ML-r²SCAN predicts that ZrV3Ge2 (space group Pmmn) has an estimated band-gap energy of 0.00 eV.